{"formula": "Mg3Mn", "sg": "I-43d", "xc": "ML-r2SCAN", "maximum atomic magnetic moment μ_max [μ_B]": 4.0}
{"formula": "orthorhombic La₃In₃GaMoO₁₂", "sg": "Ibca", "xc": "ML-HSE06", "maximum atomic magnetic moment μ_max [μ_B]": 1.72}
{"formula": "orthorhombic ZrCo₄Mg", "sg": "Cmmm", "xc": "ML-r2SCAN", "maximum atomic magnetic moment μ_max [μ_B]": 1.81}
{"formula": "triclinic Na₄Co₃Ti₃Nb₂O₁₆", "sg": "P1", "xc": "ML-r2SCAN", "maximum atomic magnetic moment μ_max [μ_B]": 2.50}
{"formula": "triclinic MnCr₂MoF₁₄", "sg": "P1̄", "xc": "ML-r²SCAN+U+rVV10", "maximum atomic magnetic moment μ_max [μ_B]": 3.83}
{"formula": "tetragonal Ti₂NCu", "sg": "P4/nmm", "xc": "ML-r2SCAN", "maximum atomic magnetic moment μ_max [μ_B]": 0.241}
{"formula": "triclinic Ag₂Cr₄Si₄O₁₃", "sg": "P1̄", "xc": "ML-r²SCAN+U", "maximum atomic magnetic moment μ_max [μ_B]": 3.05}
{"formula": "monoclinic Ir₄V₃S", "sg": "Pm", "xc": "ML-r²SCAN+rVV10", "maximum atomic magnetic moment μ_max [μ_B]": 0.70}
{"formula": "Cu8Bi4Ta3NbO24", "sg": "R-3", "xc": "ML-r²SCAN+U", "maximum atomic magnetic moment μ_max [μ_B]": 0.68}
{"formula": "tetragonal CaCr₂Ge₂", "sg": "I4/mmm", "xc": "ML-r2SCAN", "maximum atomic magnetic moment μ_max [μ_B]": 3.22}
{"formula": "trigonal CeZr₆Sn₁₆ReO₄₈", "sg": "P3̄1m", "xc": "ML-r2SCAN", "maximum atomic magnetic moment μ_max [μ_B]": 1.14}
{"formula": "trigonal Cr₃Sb₄O₁₄", "sg": "P3m1", "xc": "ML-r2SCAN", "maximum atomic magnetic moment μ_max [μ_B]": 2.36}
{"formula": "monoclinic Y₂Nb₇Fe₈B₆C₄", "sg": "Pc", "xc": "ML-r2SCAN", "maximum atomic magnetic moment μ_max [μ_B]": 2.35}
{"formula": "triclinic TiMn₃V₄Ni₄S₁₆", "sg": "P1̄", "xc": "ML-r2SCAN", "maximum atomic magnetic moment μ_max [μ_B]": 4.0}
{"formula": "tetragonal CrMnSi₄", "sg": "P4/mmm", "xc": "ML-r2SCAN", "maximum atomic magnetic moment μ_max [μ_B]": 0.87}
{"formula": "tetragonal CdMnSn", "sg": "P4/nmm", "xc": "ML-r2SCAN", "maximum atomic magnetic moment μ_max [μ_B]": 4.1}